ML estimates for real and hypothetical materials

diamond(110)–YZn3 interface / ML-r²SCAN with HSE06 band edges (remark: this method failed a lab check) / electron barrier: 4.18 eV
β-Ga2O3(001)–Zr5Ge3 interface / ML-r²SCAN with HSE06 band edges (remark: this method failed a lab check) / electron barrier: -0.03 eV
Zr2Si on diamond(110) / ML-r²SCAN with HSE06 band edges (remark: this method failed a lab check) / electron barrier: 4.29 eV
IrGe on AlGaN2(10-10) / ML-r²SCAN with HSE06 band edges (remark: this method failed a lab check) / electron barrier: 1.95 eV
ZnO(000-1)–Sc5Pb3 interface / ML-r²SCAN with HSE06 band edges (remark: this method failed a lab check) / electron barrier: -0.12 eV
GaAs(100)–YNi3 interface / ML-r²SCAN with HSE06 band edges (remark: this method failed a lab check) / electron barrier: 0.30 eV
Si(100)–LaC2 interface / ML-r²SCAN with HSE06 band edges (remark: this method failed a lab check) / electron barrier: 0.23 eV
Zr2Cu on N-terminated diamond(001) / ML-r²SCAN with HSE06 band edges (remark: this method failed a lab check) / electron barrier: 3.58 eV